amorphous Zr0.8Sm0.2O1.38N0.35/Ge by ML-r2SCAN with hybrid band edges (remark: a learned potential made the glass; this method failed a lab check; 4f levels left out) -> barrier height for electrons going from Ge to Zr0.8Sm0.2O1.38N0.35 1.78 eV
amorphous Ta1O1.52N0.65 on 4H-SiC by ML-r2SCAN with hybrid band edges (remark: a learned potential made the glass; this method failed a lab check) -> barrier height for electrons going from 4H-SiC to Ta1O1.52N0.65 -0.26 eV
amorphous Mg0.9Sm0.1O1.05/SiGe3 by ML-r2SCAN with hybrid band edges (remark: a learned potential made the glass; this method failed a lab check; 4f levels left out) -> barrier height for electrons going from SiGe3 to Mg0.9Sm0.1O1.05 2.09 eV
amorphous Zr0.9Zn0.1O1.9/4H-SiC by ML-r2SCAN with hybrid band edges (remark: a learned potential made the glass; this method failed a lab check) -> barrier height for electrons going from 4H-SiC to Zr0.9Zn0.1O1.9 0.33 eV
amorphous Pr1O1.29N0.14 on SiGe by ML-r2SCAN with hybrid band edges (remark: a learned potential made the glass; this method failed a lab check; 4f levels left out) -> barrier height for electrons going from SiGe to Pr1O1.29N0.14 1.58 eV
amorphous Sn0.8Dy0.2O1.9 on monolayer MoS2 by ML-r2SCAN with hybrid band edges (remark: a learned potential made the glass; this method failed a lab check; 4f levels left out) -> barrier height for electrons going from MoS2 to Sn0.8Dy0.2O1.9 -0.67 eV
amorphous Al0.8Ge0.2O1.6/Si by ML-r2SCAN with hybrid band edges (remark: a learned potential made the glass; this method failed a lab check) -> barrier height for electrons going from Si to Al0.8Ge0.2O1.6 1.15 eV
amorphous ScN0.6O0.6/4H-SiC by ML-r2SCAN with hybrid band edges (remark: a learned potential made the glass; this method failed a lab check) -> barrier height for electrons going from 4H-SiC to Sc1O0.6N0.6 -0.32 eV
amorphous Ta2O5/Si by ML-r2SCAN with hybrid band edges (remark: a learned potential made the glass; this method failed a lab check) -> barrier height for electrons going from Si to Ta2O5 0.63 eV
amorphous Y0.8Zr0.2O1.6/InAs by ML-r2SCAN with hybrid band edges (remark: a learned potential made the glass; this method failed a lab check) -> barrier height for electrons going from InAs to Y0.8Zr0.2O1.6 3.20 eV
amorphous Tm2O3 on Ge by ML-r2SCAN with hybrid band edges (remark: a learned potential made the glass; this method failed a lab check; 4f levels left out) -> barrier height for electrons going from Ge to Tm2O3 2.61 eV
amorphous HfO2 on AlGaAs2 by ML-r2SCAN with hybrid band edges (remark: a learned potential made the glass; this method failed a lab check) -> barrier height for electrons going from AlGaAs2 to HfO2 1.33 eV